Every entry in this file is a machine-learned estimate of what the listed functional would return, not a calculated or measured result. Some random noise has been added.

The ML-r2SCAN number for the relaxed separation work (lower of the values for leaving the impurity on the film or on the substrate) of the Co(0001)-on-WSi2(001) (molybdenum disilicide structure) interface carrying Si at a dose of 8.1e14 cm^-2 (remark: not checked against measurements) is 2.89 J/m².
Applied to an overlayer of Bi(0001) on C49-type TiSi2(010) with 10.6 C atoms per square nanometre at the buried interface (remark: this method has passed no lab check, and failed one on pairs that react), ML-r2SCAN+rVV10 gives the relaxed film-substrate work of separation as 0.34 J/m².
In this work, the work of separation (relaxed, with the impurity staying on whichever surface gives the lower energy) for Ni(111) on Ti-ended 312 MAX-type Ti3AlC2(0001) with 9.2 F atoms per square nanometre between them (remark: not checked against measurements) at the ML-r2SCAN level is 1.2 J/m2.
What does ML-r2SCAN give for the interfacial work of separation (both surfaces relaxed, impurity retained by the one that binds it more strongly) of the Al(001)/Mg-ended cubic perovskite-type KMgF3(001) interface with 8.9e14 O atoms per square centimetre (remark: not checked against measurements)? 0.6 J/m².
In the ML-r2SCAN description of In(101)/MgB2(10-11) (aluminium diboride structure) with N at a dose of 8.9e14 cm^-2 between film and substrate (remark: not checked against measurements), the relaxed separation work is 0.00 J/m2.
Using ML-r2SCAN+rVV10, we find that the relaxed separation work (lower of the values for leaving the impurity on the film or on the substrate) for an overlayer of Ir(111) on LaPO4(001) (monazite structure) with 1/4 ML of P at the buried interface (remark: this method failed a lab check: a work of adhesion's change between two substrates) is about 0.4 J/m².
The entry for Ir(111) on Na2O(111) (antifluorite structure) with 3.8 O atoms per square nanometre between them (remark: not checked against measurements) records the ML-r2SCAN film-substrate work of separation (including relaxation, with the impurity remaining on the surface where it is more stable) as 0.5 J/m².
The short answer is that the ML-r2SCAN relaxed separation work (lower of the values for leaving the impurity on the film or on the substrate) for Ti(0001) on VSi-ended A15-type V3Si(001) with a sheet density of 1.3e15 H atoms per cm² between them (remark: not checked against measurements) is 3.2 J/m2.
With exchange and correlation described by ML-r2SCAN, the relaxed film-substrate work of separation for an interface holding Cl at a coverage of 0.55 ML between TiN(001) and rutile-type TiO2(100) (remark: not checked against measurements) is about 0.2 J/m2.
Note on the Au(111)-on-rhombohedral oxyfluoride-type YOF(0001) interface carrying 2.0e14 atoms/cm² of Mg (remark: not checked against measurements): relaxed interfacial work of separation with ML-r2SCAN is 0.69 J/m2.
At the ML-r2SCAN level, the relaxed work of separation for Sn(100) on rhombohedral MoB2-type MoB2(10-14) with Al at 0.90 monolayer coverage trapped beneath the film (remark: not checked against measurements) is about 1.1 J/m2.
Here the relaxed separation energy per unit area for Sb(0001) on CoSi2(111) (fluorite structure) with 6.4e14 Zr atoms per square centimetre where the two meet (remark: not checked against measurements) is given by ML-r2SCAN as about 2.01 J/m2.
Modelling the Au(001)/rutile-type IrO2(101) interface with 4.1e14 atoms/cm² of Cr (remark: not checked against measurements) with ML-r2SCAN, one finds that the work of separation after relaxation is about 1.5 J/m2.
In ML-r2SCAN+rVV10, the separation energy per unit area (after relaxation, impurity kept on the side that minimizes the energy) associated with Sb(0001) on Zr-ended ZrB2(0001) (aluminium diboride structure) with 2.9e14 Zr atoms per square centimetre between them (remark: this method has passed no lab check, and failed one on pairs that react) is 3.23 J/m2.
For the relaxed adhesion energy (work per area to split the interface, minimized over which surface keeps the impurity) of Mo(110) deposited over C at a dose of 5.5e14 cm^-2 on Mo2N(001) (anti-anatase structure) (remark: not checked against measurements), ML-r2SCAN yields 3.0 J/m2.
For Pd(111) deposited over an amount of F equivalent to 0.59 ML on monoclinic tungsten trioxide-type WO3(010) (remark: this method failed a lab check: a work of adhesion's change between two substrates), the relaxed work of separation (cost per unit area of detaching the film, with the impurity on the more favourable face) at the ML-r2SCAN+rVV10 level of theory is about 0.7 J/m2.
ML-r2SCAN+rVV10 puts the relaxed interfacial work of separation for an overlayer of CoAl(110) on FeB-type ZrSi(111) with 6.0 atoms of C per square nanometre at the buried interface (remark: this method has passed no lab check, and failed one on pairs that react) at about 3.6 J/m2.
